# Predictions of a model fitted to DFT for materials that may not exist (not calculations)

At the ML-r2SCAN+rVV10 level, tetragonal RbBaAs (space group P4/nmm, no. 129) (temperature: 300 K) shows a monoisotopic lattice thermal conductivity of 0.78 W/(m·K).
According to ML-r2SCAN+rVV10 with HSE06 band edges, InGaO3(0001) [P63/mmc] with a zirconia(111) [Fm-3m] overlayer has a valence band step from InGaO3 to ZrO2 of 0.32 eV.
At the ML-DD-RSH-CAM level, a substitutional Sc impurity at the Mg site in trigonal BaAg2MgV2O8 (space group P-3, no. 147) (remark: further charges may be stable) shows a transition level ε(+1/0) measured from the VBM of 3.78 eV.
According to ML-r2SCAN meta-GGA, hexagonal CaCu2 (space group P6/mmm, no. 191) has a bare plasma frequency ωpl of 6.00 eV.
According to ML-r2SCAN+U, Ac2CrF4 (space group P21/c) (at 300 K) has a monoisotopic lattice thermal conductivity of 1.72 W/(m·K).
According to ML-HSE06 + SOC, In0.1875Ga0.8125As0.25Sb0.75/InP on InAs(110) (remark: this method failed a lab check) has a conduction band step from In0.1875Ga0.8125As0.25Sb0.75 to InP of -0.27 eV.
At the ML-r2SCAN+rVV10 with HSE06 band edges level, the Ti2AlN(0001) [P63/mmc]/lithium nitride (10-10) [P6/mmm] interface (remark: this method failed a lab check) shows a Schottky barrier height for electrons of 0.17 eV.
According to ML-r2SCAN meta-GGA, trigonal Ra3CaSn2O6 (space group P-3m1, no. 164) has a shear modulus G of 36.4 GPa.